Surrogate-model predictions

| compound | functional | remark | ideal work of separation [J/m^2] |
|---|---|---|---|
| PbTi3O7(100) (P2_1/m) covered by Cu2ZnGeS4(110) (I-42m) | estimated r2SCAN+rVV10 | - | 0.5 |
| Er (0001) on top of CuScS<sub>2</sub> (11-20) | estimated r2SCAN+rVV10 | this method failed a lab check: work of separation | 2.3 |
| Pm-3m ThRh3(111) on R-3m As(0001) | estimated r2SCAN+rVV10 | - | 2.4 |
| BaZnOS (001) on top of Si (111) | estimated r2SCAN+rVV10 | - | 1.3 |
| Pnma Bi2S3(100) on I-4 ZnIn2Se4(100) | estimated r2SCAN+rVV10 | - | 0.2 |
| Pm-3m SrMg(100) on P-62m SrAs(10-10) | estimated r2SCAN+rVV10 | this method failed a lab check: work of separation | 1.2 |
| Pm-3m YB6(111) on Im-3m Li(110) | estimated r2SCAN+rVV10 | - | 1.3 |
| TaC (001) (rock salt structure)/Zr (0001) interface | estimated r2SCAN+rVV10 | this method has passed no lab check, and failed one on pairs that react | 3.5 |
| P63/mmc AuSn(0001) on R-3m Y2C(0001) | estimated r2SCAN+rVV10 | - | 3.2 |
| Fm-3m Yb(111) on Pnma NiGe(101) | estimated r2SCAN+rVV10 | - | 2.7 |
| Fd-3m LaRh2(110) on R-3m Sr3P2O8(01-12) | estimated r2SCAN+rVV10 | this method failed a lab check: work of separation | 1.4 |
| P63mc GaN(0001)A on P63mc ZnO(0001)B | estimated r2SCAN+rVV10 | - | 4.2 |
| NdTe (100) on top of PdHg (101) | estimated r2SCAN+rVV10 | - | 1.5 |
| TaN (001) (rock salt structure)/La (001) interface | estimated r2SCAN+rVV10 | this method has passed no lab check, and failed one on pairs that react | 2 |
| Fm-3m Co2MnGe(100) on Pm-3m Pd3Sn(100) | estimated r2SCAN+rVV10 | - | 4.6 |
| Ca (110) on top of TbMg (100) | estimated r2SCAN+rVV10 | - | 1.5 |
| Fm-3m YSb(100) on Imma Zn2SnO4(001) [spinel (100)] | estimated r2SCAN+rVV10 | this method failed a lab check: work of separation | 1.5 |
| TaNi<sub>2</sub> (001) on top of tetragonal MoO<sub>2</sub> (001) | estimated r2SCAN+rVV10 | - | 2.3 |
| Ag (110) on top of Al (110) | estimated r2SCAN+rVV10 | - | 2.5 |
| Ta<sub>5</sub>Si<sub>3</sub> (110) on top of SrBi<sub>2</sub>O<sub>4</sub> (100) | estimated r2SCAN+rVV10 | this method failed a lab check: work of separation | 1.6 |
| ScS (100) on top of Zr<sub>2</sub>Ni (101) | estimated r2SCAN+rVV10 | - | 1.8 |
| Zn<sub>2</sub>PN<sub>3</sub> (100) on top of AlInN<sub>2</sub> (010) [wurtzite (10-10)] | estimated r2SCAN+rVV10 | - | 1.6 |
| B-ended MoB<sub>2</sub> (0001) (rhombohedral MoB<sub>2</sub> structure)/Ni (001) interface | estimated r2SCAN+rVV10 | this method has passed no lab check, and failed one on pairs that react | 4.8 |
| PdGa (111) on top of Ni<sub>3</sub>Sn<sub>4</sub> (001) | estimated r2SCAN+rVV10 | - | 2.6 |